Estimates for ideal, clean interfaces

crystal & functional & remark & result \\
\hline
cubic ThN(111) on top of fluorite-type DyH$_2$(111) & surrogate r²SCAN+rVV10 & - & work per unit area to separate the interface into two free surfaces 2.43 J/m2 \\
hexagonal WC(10$\bar{1}$0) on top of cubic SrHg(100) & surrogate r²SCAN+rVV10 & - & work per unit area to separate the interface into two free surfaces 2.9 J/m2 \\
α-Ti$_3$AlC$_2$(0001) on top of D03 LaMg$_3$(100) & surrogate r²SCAN+rVV10 & - & work per unit area to separate the interface into two free surfaces 2.27 J/m2 \\
tetragonal WSi$_2$(101) on top of tetragonal Ta$_2$Ni(101) & surrogate r²SCAN+rVV10 & - & work per unit area to separate the interface into two free surfaces 4.61 J/m2 \\
I4/mmm Ba2ZrS4(001) on Pnma Mg2SiO4(010) & surrogate r²SCAN+rVV10 & - & work per unit area to separate the interface into two free surfaces 1.29 J/m2 \\
fcc Pt(100) on top of hexagonal PdTe(0001) & surrogate r²SCAN+rVV10 & - & work per unit area to separate the interface into two free surfaces 2.94 J/m2 \\
film of V(110) on ScPO$_4$(100) & surrogate r²SCAN+rVV10 & this method failed a lab check: a work of adhesion's change between two substrates & reversible work per unit area to separate the interface into two free surfaces 1.31 J/m2 \\
tetragonal TaO$_2$(101) on top of tetragonal Ti$_3$Ge(101) & surrogate r²SCAN+rVV10 & - & work per unit area to separate the interface into two free surfaces 3.08 J/m2 \\